Wherever a method is named below, the value is a machine-learned estimate of what it would give, not a calculation or measurement. Some random noise has been added.

With the ML-predicted r2SCAN functional, the interfacial work of separation (both surfaces relaxed, impurity retained by the one that binds it more strongly) for the Ni(111)/RuO2(110) (rutile structure) interface after the addition of 2.6e14 atoms/cm² of B (remark: not checked against measurements) works out to 1.66 J/m².
The relaxed work of separation that ML-predicted r2SCAN+rVV10 assigns to the In(101)/orthorhombic perovskite-type YAlO3(100) interface with C at 5.3 atoms per nm² (remark: this method failed a lab check: a work of adhesion's change between two substrates) is 0.6 J/m2.
[ML-predicted r2SCAN] The relaxed separation energy per unit area for the interface between Pt(001) and Li-ended LiAlO2(101) (γ-LiAlO2 structure) containing an amount of Cl equivalent to 1 ML (remark: not checked against measurements) is about 0.57 J/m².
[ML-predicted r2SCAN+rVV10] The relaxed film-substrate work of separation for a layer of In(101) on a substrate of NbB(010) (CrB structure) with P impurities at 2.6e14 cm⁻² sandwiched between them (remark: this method has passed no lab check, and failed one on pairs that react) is about 1.6 J/m2.
We consider the Nb(110)/SrO-ended cubic perovskite-type SrTiO3(001) boundary decorated with 3.3 atoms/nm² of B (remark: this method failed a lab check: a work of adhesion's change between two substrates), for which the ML-predicted r2SCAN+rVV10 relaxed work of adhesion is about 1.9 J/m2.
The ML-predicted r2SCAN+rVV10 number for the relaxed separation work (lower of the values for leaving the impurity on the film or on the substrate) of the Mg(0001)-on-B-ended MgB2(0001) (aluminium diboride structure) interface carrying a sheet density of 7.0e14 Mg atoms per cm² (remark: this method has passed no lab check, and failed one on pairs that react) is 2.0 J/m².
According to ML-predicted r2SCAN+rVV10, the work of separation for Re-ended rhenium diboride-type ReB2(0001) covered first with 7.9 atoms of H per square nanometre and then with RuAl(110) (remark: this method has passed no lab check, and failed one on pairs that react) equals about 3.3 J/m2.
For a film of Co(0001) on delafossite-type PdCoO2(01-12) with F at an areal density of 5.8 nm^-2 at the interface (remark: this method has passed no lab check, and failed one on pairs that react), we find the ML-predicted r2SCAN+rVV10 interfacial work of separation (both surfaces relaxed, impurity retained by the one that binds it more strongly) to be 1.2 J/m2.
Within ML-predicted r2SCAN, the impurity-modified work of separation for rock salt-type TiN(110) coated with Ir(111), with F at 1/2 monolayer coverage at the boundary (remark: not checked against measurements) comes to 0.2 J/m2.
For a system consisting of a layer of Ir(111) on a substrate of corundum-type Al2O3(01-12) with 13.4 O atoms per square nanometre sandwiched between them (remark: this method failed a lab check: a work of adhesion's change between two substrates), the ML-predicted r2SCAN+rVV10 relaxed separation energy per unit area is 0.9 J/m².
We report the ML-predicted r2SCAN+rVV10 work of separation after relaxation for a layer of Fe(110) on a substrate of rock salt-type NaCl(110) with 0.17 ML of H sandwiched between them (remark: this method failed a lab check: a work of adhesion's change between two substrates) as 0.6 J/m².
The ML-predicted r2SCAN+rVV10 number for the work of adhesion (energy per area to part the interface into relaxed surfaces, leaving the impurity where the energy is lower) of an overlayer of Ir(111) on B-ended aluminium diboride-type VB2(0001) with a sheet density of 1.9e14 Cl atoms per cm² at the buried interface (remark: this method has passed no lab check, and failed one on pairs that react) is 1.8 J/m2.
The ML-predicted r2SCAN+rVV10 value of the work of separation after relaxation for Mo(110) bonded to Si-ended CoSi(111) (FeSi structure) with 8.0 N atoms per square nanometre in between (remark: this method has passed no lab check, and failed one on pairs that react) is about 3.1 J/m2.
For the Co(0001)/rock salt-type TiC(110) junction incorporating H at 14.2 atoms per nm² (remark: not checked against measurements), ML-predicted r2SCAN gives the work of separation as 3.3 J/m².
For the relaxed work of separation for the Os(0001)/PtCoO2(01-12) (delafossite structure) interface after the addition of N at an areal density of 7.2 nm^-2 (remark: not checked against measurements), the ML-predicted r2SCAN value is 1.23 J/m².
With ML-predicted r2SCAN, the interfacial work of separation (both surfaces relaxed, impurity retained by the one that binds it more strongly) for the interface between Ca(111) and Ti-ended Ti2AlC(0001) (211 MAX structure) containing 4.1 atoms of S per square nanometre (remark: not checked against measurements) is about 1.8 J/m2.
Going by ML-predicted r2SCAN, the film-substrate work of separation (including relaxation, with the impurity remaining on the surface where it is more stable) for the Al3Sc(111)/SiO2(001) (α-cristobalite structure) interface after the addition of a sheet density of 1.3e15 F atoms per cm² (remark: not checked against measurements) should be 1.61 J/m².
This section concerns the interface between Zn(0001) and corundum-type Al2O3(0001) containing Al at 0.15 monolayer coverage (remark: this method failed a lab check: a work of adhesion's change between two substrates), whose impurity-modified work of separation in ML-predicted r2SCAN+rVV10 is 1.6 J/m².
